ordered Mg0.5Hg0.5Te0.5Se0.5 (P3m1, No. 156), (11-20) surface / ML-r2SCAN / ionization potential: 5.49 eV
Fe2Al (Pnma, No. 62), neutral V_Al, aluminum-rich environment / ML-r2SCAN / formation energy: 2.36 eV
Hf2InN (P6_3/mmc, No. 194), (10-10) surface / ML-LDA / E_surf: 1.77 J m-2
Mo3C2 (C2/m, No. 12), neutral V_C, carbon-rich environment / ML-r2SCAN / formation energy: 0.11 eV
a-Ni59Mo17B24 (at.%) / ML-r2SCAN (remark: a learned potential made the glass) / mass per unit volume: 8.66 g/cm³
CdTe(110) covered by YIr2 / ML-r²SCAN with HSE06 band edges (remark: this method failed a lab check) / n-type Schottky barrier: -0.06 eV
BaCoAlO6 (P1) / ML-r²SCAN+U / incompressibility: 91 GPa
RbLiZnGa2O6 (P-1) / ML-HSE06 / electronic contribution to the dielectric constant: 2.81
Hf3Ru4Sb (R-3m), (10-110) surface / ML-r²SCAN+rVV10 / WF: 3.98 eV
Na7CuAl8Se8S8 (P1, No. 1), (1-32) surface / ML-r2SCAN / E_surf: 0.49 J m-2
Sr2MgBi2 (Cmc21), Bi vacancy, in the growth that favours it most / ML-r²SCAN+rVV10 with HSE06 band edges (remark: further charges may be stable) / defect formation enthalpy with the Fermi energy at midgap: 1.39 eV
Dy0.8Si0.2O1.6 on Ga2AsSb / ML-r²SCAN with hybrid band edges (remark: a learned potential made the glass; this method failed a lab check; 4f levels left out) / conduction band discontinuity (Dy0.8Si0.2O1.6 minus Ga2AsSb): 2.65 eV
AgNb3O8 (Ibam), interstitial H / ML-HSE06 (remark: further charges may be stable) / (+/0) level relative to the valence band maximum: 2.83 eV
CeGeO3 (Pcca, No. 54) / ML-r2SCAN / ΔHf: -2.71 eV atom⁻¹
Mn3MoN4 (I-42m, No. 121), O_N / ML-HSE06 (remark: further charges may be stable) / (+/0) level relative to the valence band maximum: 1.55 eV
CsLaGeSe4 (P2_1, No. 4) / ML-r²SCAN+rVV10 / estimated band gap: 2.14 eV